Estimated by a model fitted to DFT

When a BP(110)/Ca3SnO(110) junction is calculated with ML-predicted r2SCAN+rVV10, the work of separation per unit area is 1.01 J/m2.
When a HoTl(110)/Y2O3(110) junction is calculated with ML-predicted r2SCAN+rVV10 (remark: this method failed a lab check: work of separation), the work of separation per unit area is 1.96 J/m2.
When Ag(001) on lithium niobate-structured LiTaO3(11−20) is calculated with ML-predicted r2SCAN+rVV10 (remark: this method failed a lab check: a work of adhesion's change between two substrates), the interface separation energy is 0.77 J/m2.
When a HfIr3(111)/CuAl(10-1) junction is calculated with ML-predicted r2SCAN+rVV10, the work of separation per unit area is 4.25 J/m2.
When Pnma NiSi(001) on I41/amd Sn(101) is calculated with ML-predicted r2SCAN+rVV10, the work of separation per unit area is 1.74 J/m2.
We ran ML-predicted r2SCAN+rVV10 on Fm-3m Mg2Ge(111) on Fd-3m MgAl2O4(111) and found that its work of separation per unit area is 2.59 J/m2.
We ran ML-predicted r2SCAN+rVV10 on a Ta2C(0001)/Nb3Au(110) junction and found that its work of separation per unit area is 4.96 J/m2.
We ran ML-predicted r2SCAN+rVV10 on a MgAg(110)/Pd2Si(10-10) junction and found that its work of separation per unit area is 2.52 J/m2.
We ran ML-predicted r2SCAN+rVV10 on a rhombohedral InSe(0001)/In2Ge2O7(010) junction and found that its work of separation per unit area is 0.43 J/m2.
We ran ML-predicted r2SCAN+rVV10 on a Ti5Si4(100)/CrI3(0001) junction (remark: this method failed a lab check: work of separation) and found that its work of separation per unit area is 1.35 J/m2.
We ran ML-predicted r2SCAN+rVV10 on a Zr2Si(101)/MgAl2Se4(0001) junction (remark: this method failed a lab check: work of separation) and found that its work of separation per unit area is 0.73 J/m2.
When a rock-salt NbN(100)/BiGaO3(100) junction is calculated with ML-predicted r2SCAN+rVV10 (remark: this method failed a lab check: work of separation), the work of separation per unit area is 1.91 J/m2.
When an YGe(010)/Ta2N(10-10) junction is calculated with ML-predicted r2SCAN+rVV10, the work of separation per unit area is 2.78 J/m2.
When R-3m NaInS2(10-14) on P21/c Ca3WO6(010) is calculated with ML-predicted r2SCAN+rVV10, the work of separation per unit area is 0.94 J/m2.
We ran ML-predicted r2SCAN+rVV10 on Sr(001) on delafossite-structured PdCoO2(01−11) (remark: this method has passed no lab check, and failed one on pairs that react) and found that its interface separation energy is 2.84 J/m2.
When a SnF3(100)/CaPtO3(011) junction is calculated with ML-predicted r2SCAN+rVV10, the work of separation per unit area is 1.19 J/m2.